# Machine-learning estimates

At the ML-r²SCAN+rVV10 level, non-crystalline Si–Al–Zr–O–N (20.6 at.% Si, 12.3 at.% Al, 6.7 at.% Zr, 35 at.% O and 25.4 at.% N) (remark: a learned potential made the glass) shows a gravimetric density of 3.41 g/cm3.

According to ML-r2SCAN meta-GGA, LaYRh6B4 (Pmmm, #47) has a plasma frequency ω_p of 4.00 eV.